At the ML-r²SCAN+rVV10 level, a-S₄₄Ge₄₁Te₁₅ (remark: a learned potential made the glass) shows a ΔE_form of -0.15 eV atom⁻¹.

At the ML-r²SCAN+rVV10 level, amorphous B46Si37P17 oxide (remark: a learned potential made the glass) shows a ΔE_form of -2.63 eV atom⁻¹.

According to ML-r²SCAN+rVV10, amorphous Si58K24B16In2 oxide (remark: a learned potential made the glass) has a ΔE_form of -2.78 eV atom⁻¹.

According to ML-r²SCAN+rVV10, amorphous Ga47Si28Sn25 oxide (remark: a learned potential made the glass) has a ΔE_form of -2.18 eV atom⁻¹.

At the ML-r²SCAN+rVV10 level, amorphous Y72Zr14Ti14 oxide (remark: a learned potential made the glass) shows a ΔE_form of -3.77 eV atom⁻¹.

At the ML-r²SCAN+rVV10 level, a-S₉₀Si₁₀ (remark: a learned potential made the glass) shows a ΔE_form of -0.14 eV atom⁻¹.

According to ML-r²SCAN+rVV10, a-ZrO₂-HfO₂-Al₂O₃-Ta₂O₅ (molar ratio 70:18.9:6.7:4.4) (remark: a learned potential made the glass) has a ΔE_form of -3.57 eV atom⁻¹.

At the ML-r²SCAN+rVV10 level, a-B₂O₃-SiO₂-K₂O (molar ratio 42.3:54:3.6) (remark: a learned potential made the glass) shows a ΔE_form of -2.71 eV atom⁻¹.

According to ML-r²SCAN+rVV10, amorphous Ga55As45 oxide (remark: a learned potential made the glass) has a ΔE_form of -1.83 eV atom⁻¹.

According to ML-r²SCAN+rVV10, a-Al₀.₉₁B₀.₀₉O₁.₂₉N₀.₁₄ (remark: a learned potential made the glass) has a ΔE_form of -2.95 eV atom⁻¹.

According to ML-r²SCAN+rVV10, a-C₆₄B₃₀N₆ (2.849 g/cc) (remark: a learned potential made the glass) has a ΔE_form of 0.39 eV atom⁻¹.

At the ML-r²SCAN+rVV10 level, amorphous Se52Sn31Zn17 oxide (remark: a learned potential made the glass) shows a ΔE_form of -1.40 eV atom⁻¹.